Values estimated by a neural network for possibly hypothetical materials (not simulated directly)

| crystal | space group | case | theory | remark | result |
|---|---|---|---|---|---|
| monoclinic PtSiY$_{2}$ | P2$_{1}$/m | (1 1 1) face | ML-r²SCAN | - | ΔE$_{ads}$(H$_{2}$O) at the r²SCAN level -0.9 eV |
| orthorhombic GeO$_{3}$Sn | Pnn2 | - | ML-r²SCAN | - | electronic dielectric constant 4.2 |
| amorphous Al49Si32Y19 oxide | - | - | ML-r²SCAN | a learned potential made the glass | estimated electronic band gap taking tail states into account 4.5 eV |
| monoclinic Cu$_{3}$Ge$_{2}$La$_{10}$Mn$_{3}$N$_{4}$ | Cm | - | ML-r²SCAN | - | shear modulus 33 GPa |
| trigonal Cd$_{4}$MnTe$_{5}$ | P3m1 | - | ML-r2SCAN and HSE06 | - | ε(0) 9 |
| Al(111) on a Li$_{2}$O(110) substrate | - | - | ML-r2SCAN+rVV10 with HSE06 band edges | - | φ$_{Bn}$ 2.6 eV |
| rhombohedral O$_{8}$Pt$_{3}$Sr$_{2}$ | R-3m | (0001) face | ML-r²SCAN | - | ionization potential (IP) 2.0 eV |
| trirutile cobalt(II) tantalate | - | neutral tantalum vacancy, under tantalum-rich conditions | ML-r2SCAN+U | - | E$_{f}$ 14.6 eV |
| In$_{0.125}$Al$_{0.375}$Ga$_{0.5}$P/MgS$_{1-x}$Te$_{x}$ (x = 0.4375) heterostructure, strained to In$_{0.875}$Al$_{0.125}$P (110) | - | - | ML-HSE06 with spin–orbit coupling | this method failed a lab check | VBO (first layer − the second layer) 0.5 eV |
| monoclinic CaMg$_{3}$O$_{12}$Si$_{4}$ | P2/c | (1 1 -1) face | ML-r²SCAN | - | ionization potential (IP) 6.7 eV |
| Fm-3m Mg2Ge(111) on R-3m B(10-11) | - | - | ML-r2SCAN+rVV10 with HSE06 band edges | - | VBO (film − the substrate) 0.0 eV |
| monoclinic BaNaO$_{6}$Ta$_{2}$ | C2/c | - | ML-r²SCAN | - | bulk modulus 129 GPa |
| rhombohedral Bi (elemental bismuth) | R-3m | Cu in dilute solid solution | ML-r2SCAN+rVV10 | - | solution energy relative to the elemental solute 1.6 eV |
| a-TiO$_{2}$-SiO$_{2}$-SrO-BaO (22 mol% SiO$_{2}$, 18 mol% SrO and 11 mol% BaO, balance TiO$_{2}$) | - | - | ML-r2SCAN with HSE06's shift | a learned potential made the glass; this method failed a lab check | estimated optical band gap E$_{g}$ from the Tauc plot 4.4 eV |
| cubic Eu$_{2}$H$_{6}$Rh | Fm-3m | (1 1 1) face | ML-r²SCAN | - | vacuum work function 2.0 eV |
| monoclinic C$_{3}$MgPdTi$_{2}$W | P2$_{1}$/m | - | ML-r²SCAN | - | bare plasma frequency ω$_{pl}$ 3.0 eV |
| hexagonal Ba$_{5}$Mg$_{19}$Si$_{12}$ | P-62m | - | ML-r²SCAN | - | bare plasma frequency ω$_{pl}$ 0.6 eV |
| a-Bi$_{2}$O$_{3}$-SiO$_{2}$-La$_{2}$O$_{3}$ (32.1 mol% Bi$_{2}$O$_{3}$ and 17.2 mol% La$_{2}$O$_{3}$, balance SiO$_{2}$) | - | - | ML-r2SCAN with HSE06's shift | a learned potential made the glass; this method failed a lab check | estimated optical band gap E$_{g}$ from the Tauc plot 3.9 eV |
| Cmcm V2B3(010) on P63/mmc ScAl3C3(0001) | - | - | ML-r2SCAN+rVV10 with HSE06 band edges | this method failed a lab check | φ$_{Bn}$ 0.4 eV |
| cubic BiK$_{2}$O$_{6}$Pu | Fm-3m | neutral plutonium vacancy, under plutonium-rich conditions | ML-r2SCAN+U | - | E$_{f}$ 13.4 eV |
| Au5In6 | C2/m | - | ML-r²SCAN | - | shear modulus 17 GPa |
| orthorhombic Ca$_{3}$MgO$_{4}$ | Cmmm | - | ML-r2SCANh | - | electronic dielectric constant 3.4 |
| I4$_{1}$/amd ScVO$_{4}$(101)/P2$_{1}$/c LaTaO$_{4}$(100) | - | - | ML-r2SCAN+rVV10 with HSE06 band edges | - | VBO (film − the substrate) -0.1 eV |
| a-Ge$_{0.7}$Zr$_{0.3}$O$_{2}$ deposited on InAlAs$_{2}$ | - | - | ML-r2SCAN with hybrid band edges | a learned potential made the glass; this method failed a lab check | electron injection barrier 1.0 eV |
| Zn(0001) on an IrSi(011) substrate | - | - | ML-r2SCAN+rVV10 | this method failed a lab check | W$_{sep}$ 1.9 J/m^2 |
| monoclinic MgNb$_{5}$ | C2/m | (1 0 1) face | ML-r2SCAN+rVV10 | - | specific surface energy 2.3 J/m^2 |
| P-3m1 CaCd2P2(0001) on R-3m SrZrN2(10-14) | - | - | ML-r2SCAN+rVV10 with HSE06 band edges | - | VBO (film − the substrate) 0.5 eV |
| Pd on 3C-SiC(001) | - | - | ML-r²SCAN | - | interfacial energy per unit area (γ$_{int}$) -0.4 J/m^2 |
| Si$_{1-x}$Ge$_{x}$ (x = 0.9375)/In$_{0.25}$Ga$_{0.75}$As$_{0.75}$P$_{0.25}$ heterostructure, strained to GaAs (001) | - | - | ML-HSE06 with spin–orbit coupling | this method failed a lab check | CBO (second layer − the first layer) -0.1 eV |
| orthorhombic BeO$_{4}$Te | Pbcn | calculated at 300 K | ML-r2SCAN+U | - | k$_{L}$ (no isotope scattering) 20 W/mK |
| orthorhombic Fe$_{2}$Si$_{3}$Ta$_{3}$ | Cmcm | (0 1 0) face | ML-RPBE | - | ΔE$_{ads}$(CO) at the RPBE level -1.7 eV |
| MgReSi | Pnma | (012) surface | ML-r²SCAN | - | vacuum work function 4.0 eV |